{"compound": "Ni2Zn3In", "space_group": "P6/mmm", "method": "ML-DFT-r2SCAN", "resistivity scaling figure of merit ρλ for the best axis [×10⁻¹⁶ Ω m²]": 8}
{"compound": "K5S3", "space_group": "I4/m", "method": "ML-r2SCAN+rVV10 shifted to the HSE06 gap", "ordinary refractive index at 589 nm": 1.9}
{"compound": "CaAl2Ge2O8", "space_group": "P-3", "method": "ML-DFT-r2SCAN", "phonon cutoff frequency [cm⁻¹]": 1037}
{"compound": "Ba4TlAsO8", "space_group": "Cmmm", "method": "ML-r2SCAN shifted to the HSE06 gap", "static index of refraction (electronic only)": 2.0}
{"compound": "Nb2GaCo4Ag", "space_group": "P2", "method": "ML-r2SCAN+rVV10", "J_s [T]": 0.00}
{"compound": "Pd4Co5Zn3AlSc5", "space_group": "P6/mmm", "method": "ML-DFT-r2SCAN", "ratio of bulk to shear moduli (K/G)": 2.7}
{"compound": "SnSc4C2S", "space_group": "P-6m2", "method": "ML-r2SCAN+rVV10", "imaginary part of the dielectric constant due to interband transitions at 2 eV": 14}
{"compound": "AgTe2", "space_group": "Pnnm", "method": "ML-r2SCAN+rVV10", "V/N [Å³/atom]": 28}